Estimated by a model fitted to DFT

According to ML-predicted HSE06, K on Al's site next to Zn on Al's site in zinc-blende AlAs has a binding energy (positive if they attract) (K_Al(-2) + Zn_Al(-1) → K_Al–Zn_Al(-3)) of -0.63 eV.
At the ML-HSE06 level, the Ca_Zr-Co_i pair in monoclinic ZrO2 (P21/c) shows a binding energy (attraction positive) for Ca_Zr(-2) + Co_i(+1) → Ca_Zr–Co_i(-1) of 0.77 eV.
According to ML-HSE06 hybrid DFT, the complex formed by interstitial vanadium and W at the Hf position in monoclinic HfO₂ (P2₁/c) has a pairing energy (positive if bound) for (W_Hf-vanadiumᵢ)⁰ formed from W_Hf⁰ + vanadiumᵢ⁰ of 0.76 eV.
According to ML-HSE06, Cl on O's site next to Li on Al's site in α-Al2O3 (R-3c) has a binding energy with the Fermi level at the valence band's top of 1.18 eV.
According to ML-HSE06, F on O's site next to Si on O's site in wurtzite BeO has a binding energy associated with F_O(+1) + Si_O(+2) → F_O–Si_O(+3) of -0.58 eV.
At the ML-estimated HSE06 level, a complex of substitutional C on the Cu sublattice and Cl on the O site in Cu2O (Pn-3m) shows a binding energy of the +2 complex of 0.1 eV.
According to ML-predicted HSE06, a complex of the Fe-on-In substitution and the Sn_In substitutional defect at nearest-neighbour separation in CuAu-type InGaAs2 (an ordered alloy) has a binding energy (positive if they attract) (Fermi level at mid-gap) of 0.19 eV.
According to ML-predicted HSE06 hybrid DFT, vanadium replacing germanium neighboring carbon replacing silicon in zincblende Si0.5Ge0.5 (alloy with ordered site occupancy) has a binding energy E_b (C(Si) (q = 0) + vanadium(Ge) (q = +1) -> (C(Si)-vanadium(Ge)) (q = +1), energy cost of separating the pair) of 0.05 eV.
At the estimated HSE06 level, a complex of a Nb_Al substitution and an extra, interstitial Co atom in wurtzite AlN shows a binding energy associated with Nb_Al(+1) + Co_i(+1) → Nb_Al–Co_i(+2) of -0.13 eV.
According to ML-estimated HSE06, the 1NN complex of substitutional Fe on the Zr site with Ti occupying one Zr site in HfZrO4 (Pc) (an ordered alloy) has a E_B (neutral) of 0.16 eV.
According to estimated HSE06, the first-neighbour pair formed by Sr occupying one La site and the Cl-on-O substitution in A-type La2O3 has a complex binding energy, Cl_O(+1) + Sr_La(-1) → Cl_O–Sr_La(0) of 0.41 eV.
At the surrogate HSE06 level, substitutional Ga on the Sb sublattice paired with a Ti atom occupying a Ga site in zinc-blende GaSb (F-43m) shows a binding energy evaluated at mid-gap of 0.76 eV.
According to ML-predicted HSE06, the complex formed by a hafnium dopant on a silicon site and the vanadium interstitial in α-quartz SiO2 has a binding energy (Fermi level at the valence band maximum, energy cost of separating the pair) of 0.23 eV.
According to ML-predicted HSE06, an extra Na atom between lattice sites as a nearest neighbour of the C monovacancy in C (Fd-3m) has a binding energy (positive if they attract) (v_C(-2) + Na_i(+1) → v_C–Na_i(-1)) of 6.62 eV.
At the surrogate HSE06 level, the 1NN complex of O substituting for S with substitutional Ga on the S site in 2H-MoS2 (P63/mmc) shows a binding energy with pair and constituents neutral of 0.26 eV.
At the estimated HSE06 level, C on Zn's site next to Ge on Zn's site in wurtzite ZnO shows a complex binding energy with E_F at the valence band's top of -1.11 eV.